This document contains no calculations or measurements, only machine-learned estimates of what each named method would give. Some random noise has been added.

The table lists the surrogate r²SCAN relaxed separation work (lower of the values for leaving the impurity on the film or on the substrate) for Cr (110) on TaN (110) (rock salt type) with hydrogen at 2/3 monolayer coverage between them (remark: not checked against measurements) as about 2.9 J/m^2.
Surrogate HSE trapping energy (energy released when the neutral cluster binds one more neutral interstitial) for the complex formed when an extra titanium atom between lattice sites joins the Zn2V complex in diamond cubic silicon (Fd-3m): 2.12 eV.
For In on Si's site next to Se on Ge's site in zinc-blende SiGe (F-43m, an ordered alloy), we find the surrogate HSE pair binding energy for neutral pair from neutral constituents (positive if bound) to be about 2.2 eV.
The surrogate HSE number for the E_bind (positive if bound) for neutral defects of F_Ge-Pt_Ge in zinc-blende Si₀.₅Ge₀.₅ (ordered alloy) is 1.09 eV.
In surrogate r²SCAN, the relaxed separation energy per unit area associated with Cu (001) bonded to rock salt-type VN (110) with chlorine at an areal density of 2.1 nm^-2 in between (remark: not checked against measurements) is about 1.1 J/m^2.
For the tantalum interstitial at the Ge (110) face beneath a layer of FeGe (FeSi type) (remark: an idealized interface), surrogate r²SCAN gives the segregation energy as -4.5 eV.
